Crystal  Symmetry  Method  Remark  Predicted band gap Eg [eV]
Na₃Cu₄Te₂S₂  Pbam  ML-hybrid DFT (HSE06)  -  0.00
SrLa₃AlBiSb₅  P2/c  ML-hybrid DFT (HSE06)  -  0.00
CuInTeS  R3m  ML-hybrid DFT (HSE06)  -  0.00
C₆H₅N₃  P2₁/c  ML-hybrid DFT (HSE06)  -  4.12
TlCdClF2  P4mm  ML-hybrid DFT (HSE06)  -  4.14
Pb₂Pa₂O₇  Fd-3m  ML-hybrid DFT (HSE06)  -  2.80
SmO  R-3m  ML-hybrid DFT (HSE06)  4f levels left out  0.00
La₂GdBiO₆  R-3m  ML-hybrid DFT (HSE06)  -  3.41
NaRuGaSb  F-43m  ML-hybrid DFT (HSE06)  -  0.00
BaMn9In7Te7O46  P-1  ML-hybrid DFT (HSE06)  -  2.41
Cs₂BiNbO₆  P4mm  ML-hybrid DFT (HSE06)  -  1.50
Sr₃Zr₃Se₃O₁₄  C2/m  ML-DD-r2SCANH with spin-orbit coupling  -  5.56